Estimates for ideal, clean interfaces

compound  theory  remark  work of separation [J/m²]
Pt(111) deposited on Nb-terminated NbB₂(0001) (aluminium diboride type)  ML-predicted r2SCAN+rVV10  this method has passed no lab check, and failed one on pairs that react  6.14
tetragonal NbP(103) on a rhombohedral perovskite LaCuO₃(011̄2) substrate  ML-predicted r2SCAN+rVV10  -  3.39
face-centered cubic Au(110) on a tetragonal Ti₅Se₄(100) substrate  ML-predicted r2SCAN+rVV10  -  1.59
orthorhombic RbO(011) on a rhombohedral SrZrN₂(101̄4) substrate  ML-predicted r2SCAN+rVV10  -  0.36
trigonal ZrTe₂(0001) on a tetragonal TaP(001) substrate  ML-predicted r2SCAN+rVV10  -  2.07
RuAl(110) deposited on N-terminated Ta₂N(1̄21̄1) (ε-Fe2N type)  ML-predicted r2SCAN+rVV10  this method has passed no lab check, and failed one on pairs that react  3.98
Pnma TlF3(101) on R-3m RbTmO2(10-14)  ML-predicted r2SCAN+rVV10  -  1.51
monoclinic Ga₂O₃(100) on a chalcopyrite CuAlTe₂(001) substrate  ML-predicted r2SCAN+rVV10  -  0.25
B2 TmTl(111) on a bct In(101) substrate  ML-predicted r2SCAN+rVV10  -  1.79
orthorhombic ThS₂(001) on a cubic SrF₂(111) substrate  ML-predicted r2SCAN+rVV10  -  0.89
tetragonal BaZrN₂(001) on a B1 MgO(100) substrate  ML-predicted r2SCAN+rVV10  -  0.69
Pnnm CuSe2(001) on Cmcm CsCuO(110)  ML-predicted r2SCAN+rVV10  this method failed a lab check: work of separation  0.5
cubic TbHg(110) on an orthorhombic SrSn(010) substrate  ML-predicted r2SCAN+rVV10  -  1.12
P-3m1 SnSe2(0001) on R3c ZnSnO3(11-20)  ML-predicted r2SCAN+rVV10  -  0.27
body-centered cubic Nb(110) on a monoclinic TaSb₂(201̄) substrate  ML-predicted r2SCAN+rVV10  -  2.86
body-centered cubic V(110) on a cubic ScAl₃(100) substrate  ML-predicted r2SCAN+rVV10  -  3.78
rhombohedral LiPb(112̄0) on a rhombohedral Th₃N₄(0001) substrate  ML-predicted r2SCAN+rVV10  this method failed a lab check: work of separation  0.98
hexagonal Zr₃Al₃C₅(0001) on an orthorhombic CsCuO(110) substrate  ML-predicted r2SCAN+rVV10  this method failed a lab check: work of separation  0.57
tetragonal ZrSiS(001) on a high-temperature BaGeO₃(001) substrate  ML-predicted r2SCAN+rVV10  this method failed a lab check: work of separation  0.49
cubic LaCd(110) on a tetragonal VNi₃(101) substrate  ML-predicted r2SCAN+rVV10  -  3.52
orthorhombic Ag₂SO₄(011) on a cubic BAs(110) substrate  ML-predicted r2SCAN+rVV10  -  1.11
hexagonal ZrB₂(101̄1) on a rhombohedral Bi(011̄2) substrate  ML-predicted r2SCAN+rVV10  -  1.79
tetragonal Zr₂Ni(110) on a hexagonal PrBr₃(112̄0) substrate  ML-predicted r2SCAN+rVV10  this method failed a lab check: work of separation  1.12
cubic TbHg(111) on a zinc-blende BN(111)A substrate  ML-predicted r2SCAN+rVV10  this method failed a lab check: work of separation  3.42
Fd-3m LaMg2(100) on Fm-3m ScSe(100)  ML-predicted r2SCAN+rVV10  -  0.99
orthorhombic KO(110) on an antifluorite Na₂O(110) substrate  ML-predicted r2SCAN+rVV10  -  0.55
monoclinic TaSb₂(201̄) on a trigonal Ag₂F(101̄0) substrate  ML-predicted r2SCAN+rVV10  -  1.08
Cr(110) deposited on ZnWO₄(010) (wolframite type)  ML-predicted r2SCAN+rVV10  this method failed a lab check: a work of adhesion's change between two substrates  1.87
face-centered cubic Pt(111) on a D8m W₅Si₃(110) substrate  ML-predicted r2SCAN+rVV10  -  5.17
tetragonal TeO₂(101) on a cubic BaSe(100) substrate  ML-predicted r2SCAN+rVV10  -  0.7
orthorhombic NiGe(101) on a cubic CoSi(110) substrate  ML-predicted r2SCAN+rVV10  -  3.04
B2 NdHg(111) on a hexagonal Na₃Sb(0001) substrate  ML-predicted r2SCAN+rVV10  this method failed a lab check: work of separation  1.15